{"compound": "Li2PuMo2O10", "space_group": "P-1", "method": "ML-r²SCAN+U", "hole mass [m0]": 19.0}